# Approximate values from a learned model for materials that may not exist

| crystal | space group | case | theory | ionization energy [eV] |
|---|---|---|---|---|
| K₇Cu₇O₁₂(O₂)₂(0 0 1) surface | P-1 | - | ML-r2SCAN+U | 4.5 |
| Ga₃AsSe₃(0001) surface | R3m | - | ML-r2SCAN+rVV10 | 5.7 |
| Mg₄Zn₁₁BeS₁₆(1 0 2) surface | I-42m | - | ML-r2SCAN | 6.4 |
| CaMgSnSbAs(0 1 0) surface | P-1 | - | ML-r2SCAN+rVV10 | 4.1 |
| SiI2 | R-3m | (20-25) surface | ML-r2SCAN | 5.6 |
| Li₂(OH)Cl(1 1 1) surface | Pnma | - | ML-r2SCAN+rVV10 | 6.6 |
| Gd₃Ca₂NbN₆(1 1 -2) surface | C2/m | - | ML-r2SCAN | 3.2 |
| LiSr₂IO₆(3 1 0) surface | I4/m | - | ML-r2SCAN | 6.0 |